Estimates from a network trained on simulations for real and hypothetical materials (not calculations)

| Compound | Space group | Case | Method | Defect formation energy E_form of a closely spaced antisite pair [eV] |
|---|---|---|---|---|
| GeSi4Se4S2 | I-4m2 | Ge_S–S_Ge double antisite, charge: 0 | ML-r²SCAN+rVV10 | 2.2 |